{"compound": "hexagonal GaN(112̄0)/ferroelectric orthorhombic HfO₂(100) interface, fit 2", "method": "ML-r²SCAN+rVV10", "remark": "this method failed a lab check", "ideal work of separation [J/m²]": 2.7}
{"compound": "LaNi₂Cu", "space_group": "R3m, rhombohedral", "method": "ML-r2SCAN", "shear modulus [GPa]": 34}
{"compound": "LaAl₀.₂₅Ga₀.₇₅O₃–BiAlO₃ heterointerface, coherently strained to (001)-oriented LSAT", "method": "an ML model of a dielectric-dependent hybrid+SOC", "remark": "this method failed a lab check", "valence band discontinuity ΔE_v (positive if higher in LaAl₀.₂₅Ga₀.₇₅O₃) [eV]": -0.7}
{"compound": "KBa₂GaO₄", "space_group": "Pnma, orthorhombic", "method": "ML-HSE06", "estimated band gap [eV]": 5.1}
{"compound": "NbLaMgOx glass (Nb:La:Mg = 43:33:24)", "method": "ML-r²SCAN+rVV10", "remark": "a learned potential made the glass", "elastic modulus (E) [GPa]": 87}
{"compound": "Zr₃Tc₃SiAs₂", "space_group": "P6̄2m, hexagonal", "method": "ML-r2SCAN", "shear modulus [GPa]": 104}
{"compound": "Rh on amorphous Al2O3", "method": "ML-r2SCAN", "remark": "a learned potential made the glass; this method failed a lab check", "effective gate work function φ_m,eff [eV]": 4.8}
{"compound": "K₂NiCN₆O₁₂", "space_group": "P2, monoclinic", "method": "ML-r2SCAN", "electron effective mass m* [m0]": 15}
{"compound": "RuAl(110) on a berlinite-type AlPO₄(101̄2) substrate", "method": "ML-r²SCAN+rVV10 with HSE06 band edges", "Φ_Bn [eV]": 2.9}
{"compound": "Zr₃ON(112̄6)", "space_group": "R3̄, rhombohedral", "method": "ML-r2SCAN", "surface energy σ [J/m²]": 1.9}
{"compound": "hexagonal Ho(101̄0)/cubic SiC₂N₄(100) interface", "method": "ML-r²SCAN+rVV10", "remark": "this method failed a lab check", "ideal work of separation [J/m²]": 2.7}
{"compound": "AgCuHgSiS₄", "space_group": "I4̄, tetragonal", "method": "ML-r2SCAN", "isotopically pure average lattice thermal conductivity at 300 K (r2SCAN, BTE) [W m⁻¹ K⁻¹]": 0.7}
{"compound": "RbGe₃NbO₉(101̄1)", "space_group": "P6̄c2, hexagonal", "method": "ML-r2SCAN", "surface energy σ [J/m²]": 1.1}
{"compound": "YTe₃P₂", "space_group": "Pmmn, orthorhombic", "method": "ML-r2SCAN", "shear modulus [GPa]": 12}
{"compound": "La₃Se₄/AlP(001) contact", "method": "ML-r²SCAN with HSE06 band edges", "remark": "this method failed a lab check", "Φ_Bn [eV]": 0.4}
{"compound": "H₁₃C₆S₂N₅O₄", "space_group": "R3̄, rhombohedral", "method": "ML-HSE06", "high-frequency relative permittivity": 2.7}